Calculated results with some random noise added

Crystal	Space group	Case	Functional	Remark	Result
β-trisilicon tetranitride	-	H in an interstitial position complexed with a Ge substitutional on Si	approximate DFT-HSE06	-	binding energy (positive if they attract) (Ge_Si(0) + H_i(-1) → Ge_Si–H_i(-1)) 0.53 eV
rutile GeO2	P42/mnm	Al on Ge's site next to N on O's site	approximate DFT-HSE06	-	binding energy (positive if they attract) (Al_Ge(-1) + N_O(-1) → Al_Ge–N_O(-2)) -1 eV
h-boron nitride	-	N monovacancy complexed with a B monovacancy	approximate DFT-HSE06	v_B can rearrange into a lower defect	binding energy (positive if they attract) (between neutral defects) 6.55 eV
diamond cubic elemental silicon	-	vacancy complexed with substitutional In	approximate DFT-HSE06	-	binding energy (positive if they attract) (between neutral defects) 2.58 eV
HfZrO4	Pc	Si on Hf's site next to Ta on Hf's site, an ordered alloy	approximate DFT-HSE06	-	binding energy (positive if they attract) (Fermi level at mid-gap) 0.21 eV
4H-carborundum	-	S substitutional on C complexed with a P substitutional on C	approximate DFT-HSE06	-	binding energy (positive if they attract) (Fermi level at the conduction band's bottom) -0.14 eV
wurtzite ZnO	P63mc	Li on Zn's site next to a vacancy of Zn	approximate DFT-HSE06	a level of Li_Zn(0) may be missing; Li_Zn probably holds its hole too weakly here	binding energy (positive if they attract) (between neutral defects) 1.59 eV
antiferrodistortive strontium titanium oxide	-	Nb substitutional on Ti complexed with a F substitutional on O	approximate DFT-HSE06	sensitive to the host's soft mode; the perfect host can distort, which the reference lacks	binding energy (positive if they attract) (Fermi level at the conduction band's bottom) -0.36 eV